Estimates from a network trained on simulations for real and hypothetical materials

[ML-DFT-r2SCAN] hexagonal HgGaLa (space group P-62m), neutral La monovacancy: change in net spin moment caused by a single vacancy = 0.001 Bohr magnetons